Properties predicted by machine learning for real and hypothetical materials (not simulated directly):

| formula | method | valence offset (film less substrate) [eV] |
|---|---|---|
| tetragonal AlGaAs2(100) [zincblende (110)] with a monoclinic Ba2ZnO3(010) overlayer | ML-r2SCAN+rVV10 with HSE06 band edges | 0.23 |
| TiO2(100) [P42/mnm] with a tetragonal SrS2(112) overlayer | ML-r2SCAN+rVV10 with HSE06 band edges | 2.68 |